Source of all values: a machine-learned model estimating the named method's output, not calculations or measurements. Some random noise has been added.

Note on the NiAl(110)/Ti2N(110) (anti-rutile structure) stack with 1.6 Cl atoms per square nanometre between the layers (remark: not checked against measurements): work of separation (relaxed separated slabs minus the joined interface, per unit area, with the impurity on its preferred side) with ML-estimated r2SCAN is about 1.17 J/m².
With exchange and correlation described by ML-estimated r2SCAN, the dopant segregation energy (best interface site relative to the semiconductor interior, negative if the interface is preferred) for a single Co interstitial placed at the NbIr (relaxed from COD 2310164)-on-Si(110) interface (remark: an idealized interface) is -2.22 eV.
We report the ML-estimated HSE06 defect-pair binding energy (all species neutral, positive for attraction) for a complex of P on the Hf sublattice and one Zr atom in an interstitial position at nearest-neighbour separation in hafnon, HfSiO4 as 6.1 eV.
For CuPd(110) in contact with La2SiO5(-101) (X1 oxyorthosilicate structure) across an interface containing 1.2e15 Cl atoms per square centimetre (remark: this method failed a lab check: a work of adhesion's change between two substrates), the ML-estimated r2SCAN+rVV10 relaxed film-substrate work of separation is about 1.01 J/m2.
For the Ni interstitial held at a vacant site bordered by four In in substitutional positions in Ge, the neutral-interstitial binding energy at the ML-estimated HSE06 level of theory is 1.6 eV.
For a system consisting of the Ag_i defect placed at the Ta3Au (relaxed from COD 1510309)-on-Si(110) interface (remark: an idealized interface), the ML-estimated r2SCAN dopant segregation energy is about -2.42 eV.
At the ML-estimated r2SCAN level, the dopant segregation energy (positive if the dopant prefers the semiconductor interior to every interface site) for a single Te atom replacing Si located at the SiGe(001)/V3Ge (relaxed from COD 1538974) boundary (remark: an idealized interface) is -2.6 eV.
Property: separation energy per unit area (after relaxation, impurity kept on the side that minimizes the energy); system: rhombohedral trifluoride-type AlF3(01-12) coated with Pt3Sn(111), with Cl at an areal density of 3.5 nm^-2 at the boundary (remark: this method failed a lab check: a work of adhesion's change between two substrates); ML-estimated r2SCAN+rVV10 value: 0.7 J/m2.
Turning to the Pt_i defect paired with an interstitial S atom at nearest-neighbour distance in CdTe (F-43m), the ML-estimated HSE06 binding energy (cost of moving the two defects far apart, all species neutral) amounts to 1.5 eV.
The ML-estimated r2SCAN result for the interfacial work of separation (both surfaces relaxed, impurity retained by the one that binds it more strongly) of the Au(111)/Pt-ended delafossite-type PtCoO2(0001) stack with N at an areal density of 8.3 nm^-2 between the layers (remark: not checked against measurements) is 0.05 J/m2.
The ML-estimated r2SCAN interfacial segregation energy (energy at the preferred interface site, taking the semiconductor interior as zero) for the Al_Si substitutional defect at the boundary between SiGe(110) and a film of Nb3Rh (remark: an idealized interface) is -1.2 eV.
Here the binding energy for one Al atom in place of a host Si atom as a nearest neighbour of Ru at a site normally held by Si in orthorhombic Si2N2O (remark: all defects neutral) is given by ML-estimated HSE06 as about 1.9 eV.
For reference, the ML-estimated HSE06 attachment energy (one extra neutral interstitial joining a neutral cluster, positive if bound) for interstitial Cu added to a vacancy decorated with three Al on adjacent substitutional sites in Ge is 2.4 eV.
The entry for an extra Ta atom between lattice sites at the boundary between Si(111) and a film of Hf5Si3 (remark: an idealized interface) records the ML-estimated r2SCAN segregation energy (dopant energy at the best interface site minus that inside the semiconductor) as -2.69 eV.
This section concerns the first-neighbour pair formed by a single Cu atom replacing Si and O on the Ge sublattice in SiGe (remark: all defects neutral), whose pairwise binding energy in ML-estimated HSE06 is about 1.90 eV.
Applied to one Hf atom in an interstitial position at the boundary between Si(110) and a film of CaSi (remark: an idealized interface), ML-estimated r2SCAN gives the interface segregation energy (referenced to the dopant inside the semiconductor, negative if the best interface site attracts it) as -0.6 eV.
